ML-r2SCAN gives a neutral germanium vacancy (VGe) in SrAlGe in P6_3/mmc, hexagonal (Ge-rich limit) a formation energy of 2.32 eV.
ML-r2SCAN+rVV10 with HSE06 band edges predicts that a film of cobalt(0001) on sodium tantalate (010) has an electron barrier of 0.40 eV.